Estimates, from a fitted model

# ML-estimated elastic constant C33 [gigapascals]; ML-estimated enthalpy of formation from the elements [eV/at.]; ML-estimated volume per atom [Å³]; ML-estimated total thermal conductivity [W/(m K)]
Ga1 H8 K1 N4 (space group No. 85) | 51, -0.37, 10.38, 2.32
Mn3AlAgS5 (manganese aluminum silver sulfide) | 100, -0.97, 21.2, 1.36
CaCo2 | 150, -0.04, 16.07, 19.8
Bi1 Nd1 O1 Se2 | 90, -1.74, 23.9, 1.42
Ga2HgTe4 (gallium mercury telluride) | 50, -0.38, 31.0, 1.26
Al0.7In0.3PS4 | 32, -0.66, 24.4, 1.91
Mg2Cr5Ge (magnesium chromium germanide) | 190, -0.08, 14.49, 4.82
Br2 O1 Sr2 (space group No. 137) | 57, -2.78, 26.8, 1.54
Al0.44Sc0.56N | 370, -1.87, 10.44, 10.4
Br1 F1 Ni1 | 37, -1.42, 17.64, 4.39
Ca1 O2 Rb2 (space group No. 164) | 63, -2.02, 21.1, 1.94
Hf0.029Mg0.029Al0.942As0.5N0.5 | 170, -0.91, 15.97, 8.1
N1 O4 V1 | 32, -1.21, 13.21, 2.32
Pd-Pt compound Pd0.08Pt0.92 | 320, 0.02, 15.00, 62
K3NaCr5Ga3O17 | 110, -2.17, 13.75, 2.55
Mg0.97Mn0.03O2H2 | 49, -1.90, 8.18, 13.7
FeAsS4 | 65, -0.30, 20.1, 4.03
Fe0.92Ga0.08F2 | 150, -2.50, 12.12, 3.40
Ru2Mo5Ge (ruthenium molybdenum germanide) (space group No. 140) | 440, -0.10, 14.72, 12.2
CrCuCl2 (chromium copper chloride) | 90, -0.94, 19.75, 1.61
RbCr2H3O8 | 31, -1.55, 13.68, 1.65
Mg3P | 90, -0.45, 20.7, 19.8
GdRu2B2 | 270, -0.54, 14.07, 21.3
Mg0.92Mn0.08O2H2 | 52, -1.85, 8.17, 9.3